These calculated values have been blurred a little, so none is exact

Calculations on Be atom at an interstitial site carrying total charge +2 in β-Ga2O3 with approximate HSE06 yield an activation energy for migration (along [0 1 0]) of 0.66 eV.